Learned estimates of DFT results for known or invented materials (not first-principles results)

rhombohedral Ga2SeTe (space group R3m, rhombohedral) was studied in ML-HSE06, on the structure from r2SCAN, where its HSE06 electronic dielectric constant equals 7.5.
Within ML-r²SCAN, monoclinic As3Ca4Ga2PdV6 (space group Cm, monoclinic) is found to have an estimated bandgap of 0.0 eV.